Estimates for ideal, clean interfaces

* Ti(0001) bonded to Nb-terminated NbB2(0001): ML-predicted r2SCAN+rVV10 (remark: this method has passed no lab check, and failed one on pairs that react) work of separation 4.87 J/m²
* Fd-3m LaRu2(100) on I-4 ZnGa2S4(100): ML-predicted r2SCAN+rVV10 (remark: this method failed a lab check: work of separation) work of separation 2.28 J/m²
* Rh(001) on MgSiN2(100) (β-NaFeO2 structure): ML-predicted r2SCAN+rVV10 (remark: this method failed its lab check) work of separation 2.89 J/m²
* SiTe2(0001)/ScPt(110): ML-predicted r2SCAN+rVV10 work of separation 1.8 J/m²
* Al(111) bonded to Mo2B(101): ML-predicted r2SCAN+rVV10 (remark: this method has passed no lab check, and failed one on pairs that react) work of separation 3.81 J/m²
* Rh(100)/KMgH3(110): ML-predicted r2SCAN+rVV10 (remark: this method failed a lab check: work of separation) work of separation 2.31 J/m²
* TiAl3(101)/Nb2Se(001): ML-predicted r2SCAN+rVV10 work of separation 1.89 J/m²
* Im-3m W(100) on I41md NbAs(103): ML-predicted r2SCAN+rVV10 work of separation 3.94 J/m²
* Cu(111)/MgSe2(100): ML-predicted r2SCAN+rVV10 (remark: this method failed a lab check: work of separation) work of separation 1.07 J/m²
* TaB(111)/MnGa(001): ML-predicted r2SCAN+rVV10 work of separation 4.3 J/m²
* CoGe2(110)/SrP(10-10): ML-predicted r2SCAN+rVV10 (remark: this method failed a lab check: work of separation) work of separation 1.74 J/m²
* P6/mmm AlB2(10-12) on Imma Zn2SnO4(100) [spinel (110)]: ML-predicted r2SCAN+rVV10 (remark: this method failed a lab check: work of separation) work of separation 2.16 J/m²
* Im-3m K(110) on Pm-3m Ba3SnO(110): ML-predicted r2SCAN+rVV10 work of separation 0.42 J/m²
* Pt2Ge3(100)/LaH2(111): ML-predicted r2SCAN+rVV10 work of separation 2.37 J/m²
* Fm-3m ScS(100) on Pm-3m HoTl(100): ML-predicted r2SCAN+rVV10 work of separation 1.87 J/m²
* Sc2O2S(0001)/WS2(0001): ML-predicted r2SCAN+rVV10 work of separation 0.29 J/m²
* hexagonal GaN(11-20)/K3P(10-10): ML-predicted r2SCAN+rVV10 work of separation 0.76 J/m²
* Ru(0001) on N-ended Ta2N(0001) (ε-Fe2N structure): ML-predicted r2SCAN+rVV10 (remark: this method has passed no lab check, and failed one on pairs that react) work of separation 2.92 J/m²
* P63/mmc Cd(0001) on C2/c GdNbO4(110): ML-predicted r2SCAN+rVV10 (remark: this method failed a lab check: work of separation) work of separation 0.4 J/m²
* FeCo(110)/Sr2Nb5O9(001): ML-predicted r2SCAN+rVV10 work of separation 2.13 J/m²
* Be(0001)/LaYO3(110): ML-predicted r2SCAN+rVV10 (remark: this method failed a lab check: work of separation) work of separation 1.3 J/m²
* P63/mmc NbSe2(0001) on P-3m1 SrMg2Sb2(0001): ML-predicted r2SCAN+rVV10 (remark: this method failed a lab check: work of separation) work of separation 0.67 J/m²
* I41md NbAs(101) on R-3m KNdS2(0001): ML-predicted r2SCAN+rVV10 (remark: this method failed a lab check: work of separation) work of separation 0.49 J/m²
* OsAl2(101)/HfGeO4(112): ML-predicted r2SCAN+rVV10 work of separation 2.35 J/m²
* Pm-3m TbMg(100) on I-42d MgGeP2(001): ML-predicted r2SCAN+rVV10 (remark: this method failed a lab check: work of separation) work of separation 2.89 J/m²
* CoSn2(110)/Pt5Se4(001): ML-predicted r2SCAN+rVV10 work of separation 1.23 J/m²
* Nb3S4(10-10)/CaTi2O4(010): ML-predicted r2SCAN+rVV10 work of separation 1.7 J/m²
* Pnma Ru2Si(001) on Fm-3m HoS(100): ML-predicted r2SCAN+rVV10 work of separation 2.37 J/m²
* Ni(111)/In4Se3(010): ML-predicted r2SCAN+rVV10 (remark: this method failed a lab check: work of separation) work of separation 1.02 J/m²
* Ir3Si(001)/Ru(10-10): ML-predicted r2SCAN+rVV10 work of separation 5.5 J/m²
* VN(100)/AuSn(10-10): ML-predicted r2SCAN+rVV10 work of separation 0.89 J/m²
* Ca3SnO(100)/La2SiO5(10-1): ML-predicted r2SCAN+rVV10 work of separation 0.83 J/m²